Machine-learning estimates, not calculations

surrogate HSE06 run on wurtzite ZnO [P63mc], As on O's site next to As on O's site finished: association energy (isolated defects minus complex) for (As(O)–As(O))⁻¹ formed from As(O)⁻¹ + As(O)⁰ = 0.91 eV
ML-predicted HSE06 run on HfZrO4 [Pc], Sr on Hf's site next to interstitial F, an ordered alloy (remark: shallow levels aren't counted) finished: (-1/-3) defect level above the top of the valence band = 1.86 eV
ML-estimated HSE06 run on InGaZnO4 (IGZO) [P2/m], Cd substitutional on Ga complexed with a Mg substitutional on Ga, an ordered alloy (remark: shallow levels aren't counted) finished: (-1/-2) defect level above the top of the valence band = 1.17 eV
ML-predicted HSE06 run on monoclinic gallium oxide, Fe in an interstitial position complexed with Ni in an interstitial position finished: association energy (isolated defects minus complex) for (Fe(i)–Ni(i))⁰ formed from Fe(i)⁰ + Ni(i)⁰ = 0.27 eV
surrogate HSE06 run on 2H-molybdenum disulfide, Ge substitutional on Mo complexed with a Nb substitutional on Mo (remark: shallow levels aren't counted) finished: (-2/-3) defect level above the top of the valence band = 1.23 eV
ML-predicted HSE06 run on α-Al2O3 [R-3c], Fe on Al's site next to a vacancy of O finished: association energy (isolated defects minus complex) for (Fe(Al)–V(O))⁻³ formed from Fe(Al)⁻² + V(O)⁻¹ = 1.74 eV
surrogate HSE06 run on 3C-silicon carbide [F-43m], Ag substitutional on Si complexed with Cr in an interstitial position finished: association energy (isolated defects minus complex) for E_F = E_v + E_g/2 = 3 eV
surrogate HSE06 run on monoclinic hafnium oxide, Li substitutional on Hf complexed with a Nb substitutional on Hf finished: association energy (isolated defects minus complex) for (Li(Hf)–Nb(Hf))⁻⁴ formed from Li(Hf)⁻³ + Nb(Hf)⁻¹ = -0.55 eV
ML-HSE06 run on diamond-cubic germanium, substitutional Sn dopant complexed with a substitutional Zn dopant (remark: shallow levels aren't counted) finished: (-1/-2) defect level above the top of the valence band = 0.18 eV
estimated HSE06 run on Si2N2O (disilicon dinitride oxide) [Cmc21], Cl in an interstitial position complexed with Cu in an interstitial position (remark: shallow levels aren't counted) finished: (+1/0) defect level above the top of the valence band = 1.98 eV
surrogate r2SCAN run on rocksalt magnesium oxide, diffusion of interstitial Fe, q = +1 finished: migration barrier = 0.26 eV
ML-estimated HSE06 run on 2H-tungsten diselenide [P63/mmc], S substitutional on Se complexed with a Zn substitutional on W (remark: shallow levels aren't counted) finished: (-2/-3) defect level below the bottom of the conduction band = 0.24 eV
ML-predicted HSE06 run on sphalerite (zinc sulfide), Re substitutional on Zn complexed with a Te substitutional on S (remark: shallow levels aren't counted) finished: (0/-1) defect level below the bottom of the conduction band = 0.4 eV
ML-estimated HSE06 run on zincblende gallium phosphide, Cd substitutional on Ga complexed with Cl in an interstitial position finished: association energy (isolated defects minus complex) for (Cd(Ga)–Cl(i))⁻² formed from Cd(Ga)⁻¹ + Cl(i)⁻¹ = -0.14 eV
ML-predicted r2SCAN run on bixbyite scandium oxide, diffusion of interstitial As, q = +5 finished: migration barrier = 2.22 eV
ML-estimated r2SCAN run on monoclinic zirconia, diffusion of interstitial Cr, q = +6 finished: migration barrier = 2.15 eV